Output of a DFT surrogate (not first-principles results)

When hexagonal CdAg2SiS4 in P-6m2, no. 187 is calculated with ML-HSEsol, the predicted band gap Eg is 1.78 eV.

We ran ML-HSE06 on tetragonal MoLaO2N in P4/mmm, no. 123 and found that its predicted band gap Eg is 0.00 eV.